Learned estimates of DFT results for possibly hypothetical materials (not simulated directly).

compound & functional & remark & result \\
\hline
Si$_{0.0625}$Ge$_{0.84375}$Sn$_{0.09375}$/Si, pseudomorphic on Si(001) & ML-HSE06 + spin-orbit coupling & this method failed a lab check & valence band offset of Si$_{0.0625}$Ge$_{0.84375}$Sn$_{0.09375}$ with respect to Si 1.19 eV \\
In$_{0.6875}$Al$_{0.3125}$As$_{0.125}$Sb$_{0.875}$/In$_{0.0625}$Al$_{0.4375}$Ga$_{0.5}$As$_{0.25}$Sb$_{0.75}$, pseudomorphic on In$_{0.5}$Al$_{0.5}$Sb(001) & ML-HSE06 + spin-orbit coupling & this method failed a lab check & valence band offset of In$_{0.6875}$Al$_{0.3125}$As$_{0.125}$Sb$_{0.875}$ with respect to In$_{0.0625}$Al$_{0.4375}$Ga$_{0.5}$As$_{0.25}$Sb$_{0.75}$ -0.10 eV \\
GaSb$_{0.625}$As$_{0.375}$/Ga$_{0.6875}$In$_{0.3125}$As, pseudomorphic on InP(110) & ML-HSE06 + spin-orbit coupling & this method failed a lab check & valence band offset of GaAs$_{0.375}$Sb$_{0.625}$ with respect to In$_{0.3125}$Ga$_{0.6875}$As 0.47 eV \\
AlSb/AlP0.25Sb0.75 on GaSb(001) & ML-HSE06 + spin-orbit coupling & this method failed a lab check & valence band offset of AlSb with respect to AlP$_{0.25}$Sb$_{0.75}$ 0.09 eV \\
Cd0.125Mg0.875S/GaAs0.1875Sb0.8125 on AlAs0.8125Sb0.1875(110) & ML-HSE06 + spin-orbit coupling & this method failed a lab check & valence band offset of Cd$_{0.125}$Mg$_{0.875}$S with respect to GaAs$_{0.1875}$Sb$_{0.8125}$ -2.49 eV \\
In$_{0.0625}$Al$_{0.9375}$As$_{0.3125}$Sb$_{0.6875}$/In$_{0.6875}$Ga$_{0.3125}$As$_{0.6875}$Sb$_{0.3125}$, pseudomorphic on Al$_{0.375}$Ga$_{0.625}$Sb(001) & ML-HSE06 + spin-orbit coupling & this method failed a lab check & valence band offset of In$_{0.0625}$Al$_{0.9375}$As$_{0.3125}$Sb$_{0.6875}$ with respect to In$_{0.6875}$Ga$_{0.3125}$As$_{0.6875}$Sb$_{0.3125}$ -0.17 eV \\
Al$_{0.125}$In$_{0.875}$As/In$_{0.5}$Al$_{0.5}$As$_{0.8125}$P$_{0.1875}$, pseudomorphic on InAs$_{0.6875}$P$_{0.3125}$(110) & ML-HSE06 + spin-orbit coupling & this method failed a lab check & valence band offset of In$_{0.875}$Al$_{0.125}$As with respect to In$_{0.5}$Al$_{0.5}$As$_{0.8125}$P$_{0.1875}$ 0.16 eV \\
Ga$_{0.1875}$Al$_{0.8125}$Sb/Ga$_{0.875}$In$_{0.125}$Sb, pseudomorphic on InP(110) & ML-HSE06 + spin-orbit coupling & this method failed a lab check & valence band offset of Al$_{0.8125}$Ga$_{0.1875}$Sb with respect to In$_{0.125}$Ga$_{0.875}$Sb -0.40 eV \\
In$_{0.6875}$Al$_{0.3125}$As$_{0.6875}$Sb$_{0.3125}$/Mg$_{0.5625}$Hg$_{0.4375}$Se, pseudomorphic on GaSb(001) & ML-HSE06 + spin-orbit coupling & this method failed a lab check & valence band offset of In$_{0.6875}$Al$_{0.3125}$As$_{0.6875}$Sb$_{0.3125}$ with respect to Hg$_{0.4375}$Mg$_{0.5625}$Se 1.01 eV \\
GaSb$_{0.25}$As$_{0.75}$/Al$_{0.875}$Ga$_{0.125}$As$_{0.9375}$Sb$_{0.0625}$, pseudomorphic on InP(110) & ML-HSE06 + spin-orbit coupling & this method failed a lab check & valence band offset of GaAs$_{0.75}$Sb$_{0.25}$ with respect to Al$_{0.875}$Ga$_{0.125}$As$_{0.9375}$Sb$_{0.0625}$ 0.57 eV \\
GaSb/Al$_{0.625}$In$_{0.375}$P, pseudomorphic on GaAs(001) & ML-HSE06 + spin-orbit coupling & this method failed a lab check & valence band offset of GaSb with respect to In$_{0.375}$Al$_{0.625}$P 1.91 eV \\
InAs/Hg$_{0.1875}$Zn$_{0.1875}$Mg$_{0.625}$S$_{0.625}$Se$_{0.375}$, pseudomorphic on AlSb(001) & ML-HSE06 + spin-orbit coupling & this method failed a lab check & valence band offset of InAs with respect to Hg$_{0.1875}$Zn$_{0.1875}$Mg$_{0.625}$S$_{0.625}$Se$_{0.375}$ 1.10 eV \\
Ga$_{0.625}$In$_{0.375}$Sb/Al$_{0.875}$Ga$_{0.125}$As$_{0.3125}$Sb$_{0.6875}$, pseudomorphic on AlAs$_{0.8125}$P$_{0.1875}$(110) & ML-HSE06 + spin-orbit coupling & this method failed a lab check & valence band offset of In$_{0.375}$Ga$_{0.625}$Sb with respect to Al$_{0.875}$Ga$_{0.125}$As$_{0.3125}$Sb$_{0.6875}$ 0.84 eV \\
In$_{0.1875}$Al$_{0.125}$Ga$_{0.6875}$As/MgS$_{0.625}$Se$_{0.125}$Te$_{0.25}$, pseudomorphic on InP(001) & ML-HSE06 + spin-orbit coupling & this method failed a lab check & valence band offset of In$_{0.1875}$Al$_{0.125}$Ga$_{0.6875}$As with respect to MgS$_{0.625}$Se$_{0.125}$Te$_{0.25}$ 1.28 eV \\
In0.0625Ga0.9375Sb/InAs0.75Sb0.25 on CdS0.6875Te0.3125(001) & ML-HSE06 + spin-orbit coupling & this method failed a lab check & valence band offset of In$_{0.0625}$Ga$_{0.9375}$Sb with respect to InAs$_{0.75}$Sb$_{0.25}$ 0.35 eV \\
In$_{0.9375}$Al$_{0.0625}$As$_{0.625}$P$_{0.375}$/In$_{0.6875}$Al$_{0.25}$Ga$_{0.0625}$As$_{0.9375}$P$_{0.0625}$, pseudomorphic on InP(110) & ML-HSE06 + spin-orbit coupling & this method failed a lab check & valence band offset of In$_{0.9375}$Al$_{0.0625}$As$_{0.625}$P$_{0.375}$ with respect to In$_{0.6875}$Al$_{0.25}$Ga$_{0.0625}$As$_{0.9375}$P$_{0.0625}$ 0.02 eV \\
In$_{0.6875}$Al$_{0.0625}$Ga$_{0.25}$As/GaSb, pseudomorphic on InAs$_{0.6875}$P$_{0.3125}$(001) & ML-HSE06 + spin-orbit coupling & this method failed a lab check & valence band offset of In$_{0.6875}$Al$_{0.0625}$Ga$_{0.25}$As with respect to GaSb -0.65 eV \\
GaN/In0.0625Al0.4375Ga0.5N on AlN(0001) & ML-HSE06 + spin-orbit coupling & this method failed a lab check & valence band offset of GaN with respect to In$_{0.0625}$Al$_{0.4375}$Ga$_{0.5}$N 0.24 eV \\
Al0.3125Ga0.6875As0.5Sb0.5/In0.5Al0.5As0.75P0.25 on InAs(001) & ML-HSE06 + spin-orbit coupling & this method failed a lab check & valence band offset of Al$_{0.3125}$Ga$_{0.6875}$As$_{0.5}$Sb$_{0.5}$ with respect to In$_{0.5}$Al$_{0.5}$As$_{0.75}$P$_{0.25}$ 0.49 eV \\
Al$_{0.125}$Ga$_{0.875}$As$_{0.8125}$P$_{0.1875}$/Ga$_{0.125}$Al$_{0.875}$As, pseudomorphic on GaAs(110) & ML-HSE06 + spin-orbit coupling & this method failed a lab check & valence band offset of Al$_{0.125}$Ga$_{0.875}$As$_{0.8125}$P$_{0.1875}$ with respect to Al$_{0.875}$Ga$_{0.125}$As 0.37 eV \\
Ga$_{0.5}$In$_{0.5}$P/In$_{0.25}$Ga$_{0.75}$As$_{0.125}$P$_{0.875}$, pseudomorphic on GaAs$_{0.875}$Sb$_{0.125}$(001) & ML-HSE06 + spin-orbit coupling & this method failed a lab check & valence band offset of In$_{0.5}$Ga$_{0.5}$P with respect to In$_{0.25}$Ga$_{0.75}$As$_{0.125}$P$_{0.875}$ -0.16 eV \\
Sn$_{0.125}$Si$_{0.875}$/Ge$_{0.03125}$Si$_{0.96875}$, pseudomorphic on Si$_{0.5}$Ge$_{0.5}$(001) & ML-HSE06 + spin-orbit coupling & this method failed a lab check & valence band offset of Si$_{0.875}$Sn$_{0.125}$ with respect to Si$_{0.96875}$Ge$_{0.03125}$ 0.22 eV \\
In$_{0.4375}$Al$_{0.375}$Ga$_{0.1875}$As$_{0.9375}$P$_{0.0625}$/In$_{0.875}$Ga$_{0.125}$As$_{0.6875}$P$_{0.3125}$, pseudomorphic on InP(110) & ML-HSE06 + spin-orbit coupling & this method failed a lab check & valence band offset of In$_{0.4375}$Al$_{0.375}$Ga$_{0.1875}$As$_{0.9375}$P$_{0.0625}$ with respect to In$_{0.875}$Ga$_{0.125}$As$_{0.6875}$P$_{0.3125}$ -0.16 eV \\
In0.25Al0.75N/Mg0.1875Cd0.0625Zn0.75O on In0.3125Al0.5625Ga0.125N(0001) & ML-HSE06 + spin-orbit coupling & this method failed a lab check & valence band offset of In$_{0.25}$Al$_{0.75}$N with respect to Mg$_{0.1875}$Cd$_{0.0625}$Zn$_{0.75}$O -0.14 eV \\